Values estimated by a neural network (not first-principles results):

ML-r²SCAN+rVV10 with HSE06 band edges predicts that I on Se's site in Ge4Se9 in Pca21 (remark: further charges may be stable) has a (0/+) CTL above the VBM of 1.2 eV.
ML-r2SCAN gives Mo3B4 in Immm (remark: without LO-TO splitting) a maximum zone-center phonon frequency (no LO-TO splitting) of 780 1/cm.
ML-r²SCAN+rVV10 predicts that the interface between In (101) and Zr-terminated ZrB2 (0001) (remark: this method failed a lab check) has an ideal work of separation (W_sep) of 3.0 J m⁻².
ML-HSE06 gives CH5N7O3 in Cmce an ε_∞ of 2.6.
ML-r²SCAN+rVV10 predicts that the interface between CuPd (110) and CaMoO4 (001) (remark: this method failed a lab check) has an ideal work of separation (W_sep) of 0.7 J m⁻².
ML-r2SCAN gives Si5Ni2Au3Sc15 in P1 a ΔE_f of -0.7 eV per atom.
ML-r2SCAN predicts that Al10Zn8Ni2Ir13 in P-3m1 has an estimated energy band gap of 0.0 eV.
ML-r2SCAN predicts that a (01-11)-oriented surface of Rh24SiB23 in P-3m1 has a surface energy σ of 1.9 J m⁻².
ML-r²SCAN+rVV10 gives Ga2TeS2 in I4_1md (remark: without LO-TO splitting) a maximum zone-center phonon frequency (no LO-TO splitting) of 391 1/cm.
an ML model of a dielectric-dependent hybrid+SOC gives the junction between SrxPb1−xTiO3 (x = 0.5) and BaZrO3 grown on KTaO3(001) (remark: this method failed a lab check) a conduction band lineup (BaZrO3 measured from Sr0.5Pb0.5TiO3) of 1.3 eV.
ML-RPBE predicts that a (001)-oriented surface of FeRb2F5 in Pnma has a H adsorption energy (RPBE) of 0.5 eV.
ML-r2SCAN gives amorphous Si18.3Sc13.1Al6.4Hf2O41.6N18.7 (remark: a learned potential made the glass) a formation energy per atom of -2.6 eV per atom.
ML-r2SCAN predicts that ZrBaN2 in P6_3/mmc has a K_0 of 143 GPa.
ML-r²SCAN+rVV10 gives the interface between Al3Sc (111) and NiGe (210) (remark: this method failed a lab check) an ideal work of separation (W_sep) of 2.3 J m⁻².
ML-r2SCAN gives Sb2AsSe2 in C2/m a rigidity modulus of 16 GPa.
ML-r2SCAN predicts that amorphous Si-Ge-Sr-O (cation ratio Si:Ge:Sr = 56:31:13) (remark: a learned potential made the glass) has a static relative permittivity of 5.9.